# Predictions of a model fitted to DFT for real and hypothetical materials (not calculations)

With ML-r2SCAN+rVV10 with HSE06 band edges, we obtain for monolayer PtTe2 on Ru(11-20) (remark: this method failed a lab check) a φBn of 1.21 eV.